All values below are estimates from a machine-learned model of what the named method would give, not calculations or measurements. Some random noise has been added.

For a defect pair of a substitutional O dopant and a substitutional As dopant in cubic carbon (Fd-3m), the ML-estimated HSE pairing energy for neutral defects (> 0 is attractive) is 1.4 eV.
The predicted association energy (positive if bound) for neutral pair from neutral constituents for a copper-for-zinc substitution complexed with a sulfur-for-oxygen substitution in wurtzite ZnO, using ML-estimated HSE, is 0.8 eV.
Going by ML-estimated HSE, the binding energy (isolated defects minus complex) for neutral defects for Te on P's site next to interstitial Nb in zinc-blende InP (F-43m) should be about 0.2 eV.
Turning to the Co(Zn)–Cr(i) complex in zinc-blende ZnTe, the ML-estimated HSE binding energy (positive if they attract) (between neutral defects) amounts to about 2.2 eV.
[ML-estimated HSE] The binding energy (positive if they attract) (between neutral defects) for Cl on O's site next to interstitial Ta in alpha-SnO (P4/nmm) is about -0.5 eV.
The ML-estimated HSE data give the binding energy (positive if they attract) (between neutral defects) for O_{i}-C_{O} in monoclinic ZrO2 as 3.6 eV.
The table lists the ML-estimated HSE binding energy (positive if they attract) (between neutral defects) for tungsten in an interstitial position complexed with yttrium incorporated on the indium sublattice (W_{i}–Y_{In}) in bixbyite In2O3 as about 0.0 eV.
